Estimates, from a fitted model

# ML-estimated fundamental band gap [eV]; ML-estimated bulk modulus [gigapascals]
P0.92S0.08H4O4 is 7.1 22.1
Sr2Mg0.96Mn0.04Ge2O7 is 4.4 91
GeBi1.3Sb0.7Te4 is 0.24 36.4
VBi(SO4)2 is 2.3 43.4
La4Te3O4 is 1.5 69
La6Fe0.95In0.05Ge2S14 is 1.9 61
Co0.24Ni0.76TiO3 is 2.3 186
Sn2La2Se7 is 0.9 52
Hf0.25As1.75Os is 0.57 181
Ba2LaZn0.4Ag4.6S6 is 2.0 52
In2Se2.6S0.4 is 1.6 34.7
Rb19Hg7B4H19Br4O19 is 3.6 21.7
Nd3Fe3CuGeSe11 is 0.9 53
Si0.01Ti0.99O2 is 3.2 209
ZnSb2B2O7 is 3.8 70
Si0.58Sn0.42 is 0.76 70
CuZn2SbSe4 is 1.3 48.5
ZnHoAsO is 1.9 93
GaInAg2S4 is 2.2 58
K3FeC5.82In0.18N6 is 3.3 23.3
AuIn0.09Ga0.91S2 is 2.2 56
AgGa0.2In0.8Se2 is 1.4 46.4
Cu2BaGeI4 is 2.2 24.2
YLa3Se6 is 1.4 67